{"compound": "orthorhombic strontium calcium copper oxide Sr₂Ca₁₂Cu₃O₁₄", "space_group": "Pmm2", "method": "ML-r2SCAN", "bulk modulus B [GPa]": 104}
{"compound": "cubic Li₂₃Ba₆ intermetallic", "space_group": "Fm3̄m", "method": "ML-r2SCAN", "shear modulus G [GPa]": 6}